Estimates from a network trained on simulations for possibly hypothetical materials (not simulated directly).

We ran ML-r2SCAN on the V₂CoN₃ (017) surface (Amm2) and found that its surface energy is 2.1 J m-2.